Machine-learning estimates, not calculations

With ML-r2SCAN+rVV10, we obtain for MoSi2 (101) deposited on Cu3Al (001) a work of separation of 3 J/m².